{"formula": "MoTaTiO₆", "sg": "P3̄1c", "xc": "ML-r2SCAN+U", "mean electron effective mass [electron masses]": 2.30}
{"formula": "HfAlCaN₃", "sg": "Cc", "case": "(010) surface", "xc": "ML-r2SCAN", "ionization potential [eV]": 3.90}
{"formula": "BiPt₂W₂RbGe₂", "sg": "P3m1", "xc": "ML-r2SCAN", "bulk modulus [GPa]": 60}
{"formula": "Bi₂O₅S", "sg": "P1", "xc": "ML-r2SCAN", "static dielectric constant": 35.7}
{"formula": "Sn₄Cd₂Al₂MgO₁₄", "sg": "P2₁/m", "xc": "ML-r2SCAN", "static dielectric constant": 12.5}
{"formula": "Rb6Pt2O7", "sg": "C2/m", "xc": "ML-r2SCAN", "formation energy [eV per atom]": -1.21}
{"formula": "interface between crystalline Tc and ZrO₂", "xc": "ML-r2SCAN", "remark": "a learned potential made the glass", "unrelaxed work of separation [J/m²]": 2.41}
{"formula": "MoCaO₄", "sg": "P1̄", "xc": "ML-r2SCAN, quasi-harmonic to first order", "mean linear thermal expansion at 300 K by r2SCAN [10⁻⁶/K]": 12.2}
{"formula": "ZrOs on a c-BN(110) substrate", "xc": "ML-r2SCAN with HSE06 band edges", "remark": "this method failed a lab check", "electron barrier [eV]": 2.91}
{"formula": "VB on an AlGaN₂(0001) substrate", "xc": "ML-r2SCAN with HSE06 band edges", "remark": "this method failed a lab check", "electron barrier [eV]": 1.40}
{"formula": "NbB₂", "sg": "R3̄m", "case": "(112̄0) surface", "xc": "ML-r2SCAN", "work function [eV]": 4.26}
{"formula": "Sn₂K₅SbTeS₈", "sg": "Cc", "xc": "ML-r2SCAN", "formation energy [eV per atom]": -0.96}
{"formula": "In2CuAgTeS3", "sg": "C2", "case": "Se on Te's site, in the growth that favours it most", "xc": "ML-r2SCAN with HSE06 band edges", "remark": "further charges may be stable", "formation energy with Fermi level in mid gap [eV]": -0.10}
{"formula": "a-Ge₁₄Sb₁₅Se₅₃S₁₈ (at.%)", "xc": "ML-r2SCAN+D3", "remark": "a learned potential made the glass", "predicted gap without tail states [eV]": 1.68}
{"formula": "V₅Mg₈O₁₆", "sg": "R3", "case": "at 300 K", "xc": "ML-r2SCAN+U", "isotopically pure lattice thermal conductivity [W/(m K)]": 11.5}
{"formula": "Cd₂Zn₂LiRbAs₃P₃", "sg": "Pm", "xc": "ML-r2SCAN+rVV10", "predicted band gap [eV]": 0.60}